Machine-learning estimates, not calculations

AgScO2(01-12) on MgO(100) by ML-estimated r²SCAN+rVV10 → work of separation 0.89 J/m²
NbIr(101) on MgF2(101) by ML-estimated r²SCAN+rVV10 (remark: this method failed a lab check: work of separation) → work of separation 1.66 J/m²